Properties predicted by machine learning (not simulated directly)

amorphous La0.7Si0.3O1.65 on monolayer WSe2
functional: ML-r²SCAN with hybrid band edges
remark: a learned potential made the glass; this method failed a lab check
CBO (La0.7Si0.3O1.65 − WSe2): 2.95 eV

Sc0.9Al0.1O1.5 on 1L-MoSe2
functional: ML-r²SCAN with hybrid band edges
remark: a learned potential made the glass; this method failed a lab check
CBO (Sc0.9Al0.1O1.5 − MoSe2): 2.38 eV

amorphous Zn0.9Ta0.1O0.7N0.3 on InAlAs2
functional: ML-r²SCAN with hybrid band edges
remark: a learned potential made the glass; this method failed a lab check
CBO (Zn0.9Ta0.1O0.7N0.3 − InAlAs2): -0.32 eV

amorphous La0.8Zr0.2O1.6 on InAs
functional: ML-r²SCAN with hybrid band edges
remark: a learned potential made the glass; this method failed a lab check
CBO (La0.8Zr0.2O1.6 − InAs): 3.35 eV

Ba0.8Sc0.2O1.1 on GaN
functional: ML-r²SCAN with hybrid band edges
remark: a learned potential made the glass; this method failed a lab check
CBO (Ba0.8Sc0.2O1.1 − GaN): 1.04 eV

Nb0.6Ge0.4O2.3 on 1L-WSe2
functional: ML-r²SCAN with hybrid band edges
remark: a learned potential made the glass; this method failed a lab check
CBO (Nb0.6Ge0.4O2.3 − WSe2): -0.13 eV

amorphous Al0.7Er0.3O0.91N0.39 on GaN
functional: ML-r²SCAN with hybrid band edges
remark: a learned potential made the glass; this method failed a lab check; 4f levels left out
CBO (Al0.7Er0.3O0.91N0.39 − GaN): 1.61 eV

amorphous Be0.9Zr0.1O1.1 on GaN
functional: ML-r²SCAN with hybrid band edges
remark: a learned potential made the glass; this method failed a lab check
CBO (Be0.9Zr0.1O1.1 − GaN): 2.69 eV

Al0.5Sn0.5O1.07N0.46 on GaN
functional: ML-r²SCAN with hybrid band edges
remark: a learned potential made the glass; this method failed a lab check
CBO (Al0.5Sn0.5O1.07N0.46 − GaN): -0.22 eV

Hf0.9B0.1O1.95 on 4H-SiC
functional: ML-r²SCAN with hybrid band edges
remark: a learned potential made the glass; this method failed a lab check
CBO (Hf0.9B0.1O1.95 − 4H-SiC): 1.00 eV

amorphous B0.8Hf0.2O1.6 on GaN
functional: ML-r²SCAN with hybrid band edges
remark: a learned potential made the glass; this method failed a lab check
CBO (B0.8Hf0.2O1.6 − GaN): 3.85 eV

Ti0.6Ge0.4O2 on GaP
functional: ML-r²SCAN with hybrid band edges
remark: a learned potential made the glass; this method failed a lab check
CBO (Ti0.6Ge0.4O2 − GaP): 0.63 eV